BaGa2Ge2 (P-3m1, #164) by ML-r2SCAN → optical reflectivity R at 450 nm 51.1 %
CsCuPdF5 (Pnma) by ML-r²SCAN shifted to the HSE06 gap → refractive index at 589 nm for light polarized along c 1.70